Ag3NbSeS3 [R3m] | ML-DFT (r2SCAN) (remark: without LO-TO splitting) | highest optical phonon frequency at Γ 393 cm^-1
Cd2SeS [I-42d] | ML-r2SCAN and r2SCAN+rVV10 | static dielectric constant 9.4
Ce2Ti4Si6C3O30 [P-1], (10-1) surface | ML-DFT (r2SCAN) | ionisation energy 7.23 eV
triclinic Li20H14ClNS2 [P-1] | ML-r2SCAN+rVV10 | mh* 2.91 mₑ
Si channel with an In0.8Ti0.2O1.6 dielectric | ML-r2SCAN with hybrid band edges (remark: a learned potential made the glass; this method failed a lab check) | conduction band lineup (In0.8Ti0.2O1.6 measured from Si) -0.98 eV
CuS2 on CdZnTe2(001) | ML-r2SCAN with HSE06 band edges (remark: this method failed a lab check) | n-type SBH 0.95 eV
hexagonal CePt2In [P6_3/mmc], (11-23)-oriented surface | ML-DFT (r2SCAN) | work function 3.54 eV
tetragonal ScAl3 [I4/mmm] | ML-DFT (r2SCAN) | ħω_p 5.26 eV